Estimates from a network trained on simulations.

amorphous Y54Al27Ga10Si9 oxide; ML-r2SCAN+rVV10 (remark: a learned potential made the glass); density: 4.46 g/cm³
Ga₄₁Mo₃₇Al₂₂ glass; ML-DFT-r2SCAN (remark: a learned potential made the glass); density: 7.34 g/cm³
amorphous In53Sn39S8 oxide; ML-r2SCAN+rVV10 (remark: a learned potential made the glass); density: 6.44 g/cm³
Te₄₆Ga₃₆S₁₈ glass; ML-r2SCAN+rVV10 (remark: a learned potential made the glass); density: 4.91 g/cm³
Si₀.₈₃P₀.₀₉B₀.₀₈O₀.₈₄N₀.₇₈ glass; ML-r2SCAN+rVV10 (remark: a learned potential made the glass); density: 2.65 g/cm³
SiO₂-B₂O₃-P₂O₅ glass (19.4 mol% B₂O₃ and 5.6 mol% P₂O₅, balance SiO₂); ML-r2SCAN+rVV10 (remark: a learned potential made the glass); density: 2.13 g/cm³
Zn₀.₇₈Sn₀.₁₂In₀.₁O₁.₁₇ glass; ML-r2SCAN+rVV10 (remark: a learned potential made the glass); density: 5.95 g/cm³
amorphous Nb57Ge34Si9 oxide; ML-r2SCAN+rVV10 (remark: a learned potential made the glass); density: 3.81 g/cm³